Estimated by a model fitted to DFT

Task: estimate the surrogate r2SCAN+rVV10 result for Ama2 Sr2GeSe4(100) on Fm-3m SnF3(110).
Answer: work per unit area to separate the interface into two free surfaces 0.69 J/m²

Task: estimate the surrogate r2SCAN+rVV10 result for β-Co(111) grown on tetragonal tungsten disilicide (001).
Answer: work per unit area to separate the interface into two free surfaces 4.09 J/m²